Estimated by a model fitted to DFT

Formula	Symmetry	System	Theory	Remark	(0/-1) charge transition level above the VBM [eV]
4H-SiC	P63mc	Ag on Si's site next to Ti on Si's site	ML-predicted HSE06	shallow levels aren't counted	0.81